{"compound": "spinel ZnY2S4", "system": "(111) surface, from the bulk band edges", "method": "ML-r2SCAN+rVV10", "ionization potential [eV]": 4.72}
{"compound": "orthorhombic VTiIn2N5", "space_group": "No. 36", "system": "(010) surface, from the bulk band edges", "method": "ML-r²SCAN", "ionization potential [eV]": 5.78}
{"compound": "monoclinic strontium chromite", "space_group": "No. 11", "system": "(010) surface, from the bulk band edges", "method": "ML-r2SCAN+U", "ionization potential [eV]": 4.92}
{"compound": "hexagonal sodium fluoride", "space_group": "No. 194", "system": "(0001) surface, from the bulk band edges", "method": "ML-HSE06", "ionization potential [eV]": 8.85}
{"compound": "monoclinic Sr3SeS2", "space_group": "No. 11", "system": "(100) surface, from the bulk band edges", "method": "ML-r2SCAN+rVV10", "ionization potential [eV]": 4.90}
{"compound": "Rb2BiPaO6", "space_group": "Fm-3m", "system": "(111) surface, from the bulk band edges", "method": "ML-HSE06", "ionization potential [eV]": 5.66}
{"compound": "Ba3Y8ZnO16", "space_group": "P-3m1", "system": "(01-11) surface, from the bulk band edges", "method": "ML-r²SCAN", "ionization potential [eV]": 4.77}
{"compound": "LiBiMgF6", "space_group": "P-31c", "system": "(20-21) surface, from the bulk band edges", "method": "ML-HSE06", "ionization potential [eV]": 8.29}
{"compound": "orthorhombic VLuO3", "space_group": "No. 62", "system": "(010) surface, from the bulk band edges", "method": "ML-HSE06", "ionization potential [eV]": 4.82}
{"compound": "trigonal SrKAsCl6", "space_group": "No. 149", "system": "(11-22) surface, from the bulk band edges", "method": "ML-r2SCAN+rVV10", "ionization potential [eV]": 6.64}
{"compound": "monoclinic CuBiCaSe3", "space_group": "No. 11", "system": "(10-1) surface, from the bulk band edges", "method": "ML-HSE06", "ionization potential [eV]": 4.25}
{"compound": "Mn2HfTiO6", "space_group": "R3", "system": "(01-15) surface, from the bulk band edges", "method": "ML-r²SCAN", "ionization potential [eV]": 5.81}
{"compound": "trigonal NiSr2BaSi2O8", "space_group": "No. 164", "system": "(11-20) surface, from the bulk band edges", "method": "ML-HSE06", "ionization potential [eV]": 7.14}
{"compound": "MgCl2", "space_group": "P-3m1", "system": "(01-13) surface, from the bulk band edges", "method": "ML-r2SCAN+rVV10", "ionization potential [eV]": 8.56}
{"compound": "monoclinic ScPtLa2O6", "space_group": "No. 12", "system": "(20-1) surface, from the bulk band edges", "method": "ML-r2SCAN+U", "ionization potential [eV]": 4.75}
{"compound": "Mn2AlO5(OH)", "space_group": "Pmn21", "system": "(010) surface, from the bulk band edges", "method": "ML-HSE06", "ionization potential [eV]": 7.35}
{"compound": "triclinic Sr3BaP4O12F4", "space_group": "No. 2", "system": "(001) surface, from the bulk band edges", "method": "ML-HSE06", "ionization potential [eV]": 7.84}
{"compound": "monoclinic Ni4TiHfLa3Li3O12", "space_group": "No. 5", "system": "(001) surface, from the bulk band edges", "method": "ML-r2SCAN+U", "ionization potential [eV]": 3.25}
{"compound": "NaLa2IrO6", "space_group": "P21/c", "system": "(010) surface, from the bulk band edges", "method": "ML-HSE06", "ionization potential [eV]": 5.37}
{"compound": "NaSe2", "space_group": "C2/m", "system": "(11-2) surface, from the bulk band edges", "method": "ML-HSE06", "ionization potential [eV]": 5.22}
{"compound": "monoclinic copper(II) tungstate", "space_group": "No. 13", "system": "(100) surface, from the bulk band edges", "method": "ML-r²SCAN", "ionization potential [eV]": 6.67}
{"compound": "AgAlTe2", "space_group": "Pna21", "system": "(100) surface, from the bulk band edges", "method": "ML-HSE06", "ionization potential [eV]": 5.66}
{"compound": "cubic Pa2Ra2O7", "space_group": "No. 227", "system": "(111) surface, from the bulk band edges", "method": "ML-HSE06", "ionization potential [eV]": 4.82}
{"compound": "orthorhombic Hf2Ca3O7", "space_group": "No. 36", "system": "(100) surface, from the bulk band edges", "method": "ML-r2SCAN+U", "ionization potential [eV]": 4.99}
{"compound": "trigonal HgLa2O4", "space_group": "No. 164", "system": "(11-23) surface, from the bulk band edges", "method": "ML-HSE06", "ionization potential [eV]": 6.16}
{"compound": "triclinic Ga2Sr2H3NO9", "space_group": "No. 1", "system": "(1-20) surface, from the bulk band edges", "method": "ML-HSE06", "ionization potential [eV]": 7.50}
{"compound": "monoclinic chromium(III) sulphate", "space_group": "No. 14", "system": "(100) surface, from the bulk band edges", "method": "ML-HSE06", "ionization potential [eV]": 9.46}
{"compound": "tetragonal Mo3GaZn2O8", "space_group": "No. 96", "system": "(001) surface, from the bulk band edges", "method": "ML-r²SCAN", "ionization potential [eV]": 4.57}
{"compound": "triclinic Sm(NH2PO3)3·H2O", "space_group": "No. 2", "system": "(111) surface, from the bulk band edges", "method": "ML-r2SCAN+rVV10", "remark": "4f levels left out", "ionization potential [eV]": 7.14}
{"compound": "YOF", "space_group": "P4/nmm", "system": "(100) surface, from the bulk band edges", "method": "ML-r²SCAN", "ionization potential [eV]": 5.63}
{"compound": "AgTa2F12", "space_group": "P-1", "system": "(100) surface, from the bulk band edges", "method": "ML-r2SCAN+rVV10", "ionization potential [eV]": 9.60}
{"compound": "AgOF", "space_group": "P-1", "system": "(001) surface, from the bulk band edges", "method": "ML-r²SCAN", "ionization potential [eV]": 5.34}